{"compound": "BeGe2P2(10-13) surface", "space_group": "#164", "method": "ML-RPBE", "ΔE_ads(OH) at the RPBE level [eV]": -0.71}
{"compound": "SrLaIrSn(100) surface", "space_group": "#62", "method": "ML-RPBE", "adsorption energy of atomic nitrogen at the GGA-RPBE level [eV]": -0.89}
{"compound": "FrHf5S7(001) surface", "space_group": "#8", "method": "ML-DFT (r2SCAN)", "hydrogen adsorption energy calculated with the r²SCAN functional [eV]": -0.13}
{"compound": "CsKMo3O10", "space_group": "Pnma", "system": "(121) surface", "method": "an ML model of the study of adsorption in HSE06 (starting from r²SCAN's structures)", "adsorption energy E_ads of O at the HSE06 level [eV]": 3.64}
{"compound": "scheelite ZrGeO4(001) surface", "method": "an ML model of the study of adsorption in HSE06 (starting from r²SCAN's structures)", "adsorption energy E_ads of S at the HSE06 level [eV]": 1.24}
{"compound": "Co2In3", "space_group": "P-3m1", "system": "(0001) surface", "method": "ML-RPBE", "adsorption energy of atomic nitrogen at the GGA-RPBE level [eV]": 0.21}
{"compound": "BaAlGaO4(001) surface", "space_group": "#19", "method": "an ML model of the study of adsorption in HSE06 (starting from r²SCAN's structures)", "adsorption energy E_ads of F at the HSE06 level [eV]": 0.22}
{"compound": "SrZr4Te8(001) surface", "space_group": "#12", "method": "an ML model of the study of adsorption in HSE06 (starting from r²SCAN+rVV10's structures)", "COOH adsorption energy (HSE06) [eV]": -0.62}
{"compound": "Zr13Nb3N16(110) surface", "space_group": "#221", "method": "ML-RPBE", "ΔE_ads(OH) at the RPBE level [eV]": -1.72}
{"compound": "Ra2Mg16In", "space_group": "R3m", "system": "(11-23) surface", "method": "ML-RPBE", "adsorption energy of atomic hydrogen at the GGA-RPBE level [eV]": -0.28}
{"compound": "Zr3NaP4(201) surface", "space_group": "#65", "method": "ML-RPBE", "adsorption energy of atomic chlorine at the GGA-RPBE level [eV]": -0.93}
{"compound": "Sc2SnSe4(100) surface", "space_group": "#12", "method": "an ML model of the study of adsorption in HSE06+D4 (starting from r²SCAN+rVV10's structures)", "sulfur adsorption energy E_ads at the HSE06-D4 level [eV]": 0.57}